Predictions of a model fitted to DFT for possibly hypothetical materials (not simulated directly)

RaAlF$_{5}$ (P2$_{1}$/c), fluorine interstitial, at the chemical potential limit most favorable to the defect | ML-r2SCAN with HSE06 band edges (remark: further charges may be stable) | formation energy with Fermi level at valence band top (charge +1): 0.91 eV